Formula; Symmetry; Functional; Electronic permittivity
NiMg14AlO16; P-3m1; ML-DFT-r2SCAN; 3.4
RuSO4; Pnma; ML-DFT-HSE06; 3.9